Estimated by a model fitted to DFT

P4/mmm CuAu(001) on Pm-3m CsPbCl3(100) | estimated r²SCAN+rVV10 (remark: this method failed a lab check: work of separation) | work of separation: 0.84 J/m²
CaNb2O4(100) (Pbcm) with a VFeSb(110) (F-43m) overlayer | estimated r²SCAN+rVV10 | work of separation: 1.6 J/m²
Rb2S(110) (Fm-3m) with a V2MoO8(010) (Cmm2) overlayer | estimated r²SCAN+rVV10 | work of separation: 0.77 J/m²
Cmcm NbB(001) on Pm-3m TbMg(110) | estimated r²SCAN+rVV10 | work of separation: 2.92 J/m²
YScO3(100) (Pnma) with a TlCl(100) (Pm-3m) overlayer | estimated r²SCAN+rVV10 | work of separation: 0.35 J/m²
PtO2(010) (Pnnm) with a RhSi(100) (P213) overlayer | estimated r²SCAN+rVV10 (remark: this method failed a lab check: work of separation) | work of separation: 2.89 J/m²
In(001) (I4/mmm) with a TmMg(100) (Pm-3m) overlayer | estimated r²SCAN+rVV10 | work of separation: 2.39 J/m²
RbLaS2(10-14) (R-3m) with a V2B3(111) (Cmcm) overlayer | estimated r²SCAN+rVV10 (remark: this method failed a lab check: work of separation) | work of separation: 1.03 J/m²
SrPd2(111) (Fd-3m) with a SrTl(111) (Pm-3m) overlayer | estimated r²SCAN+rVV10 | work of separation: 1.91 J/m²
MoS2(0001) (R3m) with a PrHg(110) (Pm-3m) overlayer | estimated r²SCAN+rVV10 (remark: this method failed a lab check: work of separation) | work of separation: 1.08 J/m²
VIr3(100) (Pm-3m) with an Ir3Ge7(100) (Im-3m) overlayer | estimated r²SCAN+rVV10 | work of separation: 4.21 J/m²
CdZnTe2(100) (P-4m2) [zincblende (110)] with a Ca4Sb2O(001) (I4/mmm) overlayer | estimated r²SCAN+rVV10 | work of separation: 0.4 J/m²
Pt2Si(101) (I4/mmm) with a Nb3Se4(11-20) (P63/m) overlayer | estimated r²SCAN+rVV10 | work of separation: 1.18 J/m²
Pt(100) (Fm-3m) with a CoB(001) (Pnma) overlayer | estimated r²SCAN+rVV10 | work of separation: 4.55 J/m²
Ir(111) (Fm-3m) with an Ir2P(100) (Fm-3m) overlayer | estimated r²SCAN+rVV10 | work of separation: 5.15 J/m²
Fm-3m TbAs(100) on I41/a BaWO4(001) | estimated r²SCAN+rVV10 (remark: this method failed a lab check: work of separation) | work of separation: 0.85 J/m²
Cu3TaS4(100) (P-43m) with a Bi2GeO5(100) (Cmc21) overlayer | estimated r²SCAN+rVV10 | work of separation: 0.64 J/m²
Pnnm Pd2B(110) on Fm-3m GeTe(111) | estimated r²SCAN+rVV10 (remark: this method failed a lab check: work of separation) | work of separation: 1.5 J/m²
ScGe2(021) (Cmcm) with a Pd(100) (Fm-3m) overlayer | estimated r²SCAN+rVV10 | work of separation: 3.76 J/m²
Zr2Se(100) (Pnnm) with a MoSi2(001) (I4/mmm) overlayer | estimated r²SCAN+rVV10 | work of separation: 1.92 J/m²
Pt5Se4(001) (P21/c) with a V2C(010) (Pbcn) overlayer | estimated r²SCAN+rVV10 | work of separation: 2.74 J/m²
Imma BaAg2(121) on Pnma SnSe(100) | estimated r²SCAN+rVV10 (remark: this method failed a lab check: work of separation) | work of separation: 0.9 J/m²
ScGe(010) (Cmcm) with a W(110) (Im-3m) overlayer | estimated r²SCAN+rVV10 | work of separation: 3.18 J/m²
CaIn2P2(0001) (P63/mmc) with a PtSi(011) (Pnma) overlayer | estimated r²SCAN+rVV10 (remark: this method failed a lab check: work of separation) | work of separation: 2.02 J/m²
ZrIr3(100) (Pm-3m) with a TiIr3(100) (Pm-3m) overlayer | estimated r²SCAN+rVV10 | work of separation: 7.53 J/m²
MgF2(110) (rutile type)/Tl(0001) interface | estimated r²SCAN+rVV10 (remark: this method failed a lab check: a work of adhesion's change between two substrates) | work of separation: 0.36 J/m²
Pnma Ru4Si3(010) on P3121 GeO2(10-10) | estimated r²SCAN+rVV10 (remark: this method failed a lab check: work of separation) | work of separation: 2.46 J/m²
InS(101) (Pnnm) with an AlTi4N3(0001) (P63/mmc) overlayer | estimated r²SCAN+rVV10 (remark: this method failed a lab check: work of separation) | work of separation: 3.41 J/m²
Pm-3m RbCaF3(110) on P21/m PbTi3O7(100) | estimated r²SCAN+rVV10 | work of separation: 0.62 J/m²
Mg(0001) (P63/mmc) with a HoTl(100) (Pm-3m) overlayer | estimated r²SCAN+rVV10 | work of separation: 1.67 J/m²
Tm2O3(110) (Ia-3) with an YB12(110) (Fm-3m) overlayer | estimated r²SCAN+rVV10 (remark: this method failed a lab check: work of separation) | work of separation: 2.69 J/m²
Im-3m W(110) on P63/mmc Tm(10-10) | estimated r²SCAN+rVV10 | work of separation: 3.51 J/m²